Estimates for ideal, clean interfaces

Formula, Method, Work of separation [J/m²]
Co2MnSi(110) on a Bi(01-12) substrate, ML-estimated r²SCAN+rVV10, 1.75
R-3m Cs2O(0001) on P-3m1 SrMg2N2(0001), ML-estimated r²SCAN+rVV10, 0.25